# Properties predicted by machine learning for possibly hypothetical materials

We ran ML-r2SCAN on Zr4Co3Au2 (I4/mcm) and found that its shear modulus is 46.8 GPa. We ran ML-r2SCAN+rVV10 on amorphous In34Te42Se24 (remark: a learned potential made the glass) and found that its formation energy is -0.34 eV/atom. We ran ML-r2SCAN+rVV10 on tantalum lanthanum barium bismuth oxide glass (La/(Ta+La+Ba+Bi) = 0.17, Ba/(Ta+La+Ba+Bi) = 0.12, Bi/(Ta+La+Ba+Bi) = 0.05) (remark: a learned potential made the glass) and found that its density is 7.36 g/cm³. We ran ML-r2SCAN+U on Cd<sub>4</sub>Ga<sub>3</sub>O<sub>3</sub>(BO<sub>3</sub>)<sub>3</sub>(CO<sub>3</sub>) (Cmcm, no. 63) and found that its mean electron mass is 0.42 electron masses. When an In-for-Pb substitution (InPb) in AgPb<sub>2</sub>Br<sub>5</sub> (C2/c, no. 15) is calculated with ML-HSE06 (remark: further charges may be stable), the transition level above valence band (0/-1) is 1.12 eV. When a film of Sm(0001) on KSnAs(10-10) is calculated with ML-r2SCAN+rVV10 (remark: this method failed a lab check), the work of separation is 1.45 J/m². We ran ML-HSE06 on a W-for-Sb substitution (WSb) in KGeSb (R3m, no. 160) (remark: further charges may be stable) and found that its transition level above valence band (+1/0) is 0.14 eV. We ran ML-r2SCAN with hybrid band edges on a-Al<sub>0.6</sub>Y<sub>0.4</sub>O<sub>1.5</sub> on 4H-SiC (remark: a learned potential made the glass; this method failed a lab check) and found that its electron barrier is 0.78 eV. When AlInP<sub>2</sub>(112) [zincblende (110)] deposited on CaZn<sub>2</sub>P<sub>2</sub>(10-11) is calculated with ML-r2SCAN+rVV10 with HSE06 band edges, the valence offset (film less substrate) is -0.72 eV. We ran ML-r2SCAN+rVV10 on the (010) facet of ZnCu<sub>2</sub> (Immm, no. 71) and found that its surface energy is 1.70 J/m². We ran an ML model of a dielectric-dependent hybrid + spin-orbit coupling on the junction between β-Al<sub>1.25</sub>In<sub>0.25</sub>Ga<sub>0.5</sub>O<sub>3</sub> and β-Ga<sub>0.5</sub>Al<sub>1.5</sub>O<sub>3</sub> grown on β-Ga<sub>2</sub>O<sub>3</sub>(001) (remark: this method failed a lab check) and found that its electron barrier from the first layer into the second is 0.60 eV. We ran ML-r2SCAN with HSE06 band edges on Be<sub>4</sub>B deposited on Ge(110) (remark: this method failed a lab check) and found that its electron barrier is 0.39 eV. We ran an ML model of a dielectric-dependent hybrid + spin-orbit coupling on the junction between BaTiO<sub>3</sub> and Bi<sub>0.5</sub>La<sub>0.5</sub>ScO<sub>3</sub> grown on PrScO<sub>3</sub>(001) (remark: this method failed a lab check) and found that its hole barrier from the first layer into the second is -0.56 eV. We ran ML-r2SCAN+rVV10 on TiAl(101) on MoO2(100) (tugarinovite structure) (remark: this method failed a lab check) and found that its work of separation is 2.78 J/m². We ran ML-r2SCAN on Nb<sub>4</sub>Co<sub>7</sub>B<sub>6</sub> (Im-3m, no. 229) and found that its predicted band gap is 0.00 eV. When Ba<sub>3</sub>AlCu<sub>3</sub>Pd<sub>8</sub> (Pnma, no. 62) is calculated with ML-r2SCAN, the plasma frequency is 2.61 eV. When Rh3Se8 on Si(110) is calculated with ML-r2SCAN, the interface energy is 0.34 J/m². We ran ML-r2SCAN+rVV10 on Bi<sub>7</sub>AuGe<sub>8</sub>Te<sub>20</sub> (Cm, no. 8) and found that its hole mass is 0.37 m_e. We ran ML-r2SCAN on the (11-22) facet of Ti<sub>6</sub>Ta (P-31c, no. 163) and found that its work function is 3.66 eV. We ran ML-r2SCAN on YLu<sub>30</sub>BiO<sub>48</sub> (C2, no. 5) and found that its mean electron mass is 1.16 electron masses. We ran ML-HSE06 on CaFe3Rh3 (P21/m) and found that its predicted band gap is 0.00 eV. When Ti<sub>2</sub>EuAl<sub>8</sub> (P4/mmm, no. 123) is calculated with ML-r2SCAN, the bulk modulus is 89 GPa. When a film of ZrAl<sub>3</sub>(001) on monoclinic Ga<sub>2</sub>O<sub>3</sub>(100) is calculated with ML-r2SCAN+rVV10 (remark: this method failed a lab check), the work of separation is 1.31 J/m². When YNi<sub>3</sub>ZnAl (P2/m, no. 10) is calculated with ML-r2SCAN, the plasma frequency is 4.67 eV.